Estimated by a model fitted to DFT

With ML-estimated HSE06, we obtain for the lutetium-indium pair (Lu_{Hf}–In_{Hf}) in ferroelectric orthorhombic HfO2 a binding energy (positive if they attract) (In_Hf(-1) + Lu_Hf(-1) → In_Hf–Lu_Hf(-2)) of -0.15 eV.